| Crystal | Method | Remark | Modulus of elasticity [GPa] |
|---|---|---|---|
| amorphous P42Te32Bi26 oxide | ML-r2SCAN+rVV10 | a learned potential made the glass | 47.8 |
| melt-quenched amorphous Ag44Se39Ba10P7 | ML-r2SCAN+rVV10 | a learned potential made the glass | 35.5 |